Surrogate-model predictions

Task: estimate the estimated r²SCAN+rVV10 result for a film of Lu(0001) on RuAl(111).
Answer: W_sep 4.91 J/m^2